At the ML-r2SCAN level, Hf4TaTe3C2Se2 (P1, no. 1) shows a plasma frequency of 2.48 eV.